These calculated values have been blurred a little, so none is exact

Q: What does approximate HSE06 give for the Ge_Al-Ti_Al pair in wurtzite AlN (P63mc)?
A: The association energy for Ge_Al(+1) + Ti_Al(0) → Ge_Al–Ti_Al(+1) is 0 eV.